crystal  functional  n-type Schottky barrier [eV]
potassium (110) on zirconia (001) (tetragonal zirconia structure)  ML-r²SCAN+rVV10 with HSE06 band edges  0.46
chromium (110) on barium tungstate (001) (scheelite type)  ML-r²SCAN+rVV10 with HSE06 band edges  1.50
sodium (110) on hafnium silicate (101) (zircon type)  ML-r²SCAN+rVV10 with HSE06 band edges  2.29
nickel (001) on cadmium fluoride (110) (fluorite type)  ML-r²SCAN+rVV10 with HSE06 band edges  0.55
iridium (001) on Hf-terminated strontium hafnate (101) (orthorhombic perovskite type)  ML-r²SCAN+rVV10 with HSE06 band edges  3.14
osmium (0001) on barium oxide (001) (rock salt type)  ML-r²SCAN+rVV10 with HSE06 band edges  1.96
iron (110) on yttrium phosphate (100) (zircon type)  ML-r²SCAN+rVV10 with HSE06 band edges  3.46
ruthenium aluminide (110) on zinc fluoride (110) (rutile type)  ML-r²SCAN+rVV10 with HSE06 band edges  1.46
platinum (111) on strontium fluoride (110) (fluorite type)  ML-r²SCAN+rVV10 with HSE06 band edges  5.29
Ce(111) on YOF(0001) (rhombohedral oxyfluoride structure)  ML-r²SCAN+rVV10 with HSE06 band edges  1.67
copper (001) on gallium oxide (010) (β-gallia structure)  ML-r²SCAN+rVV10 with HSE06 band edges  1.26
Pt3Sn (111) on magnesium fluoride (101) (rutile type)  ML-r²SCAN+rVV10 with HSE06 band edges  3.74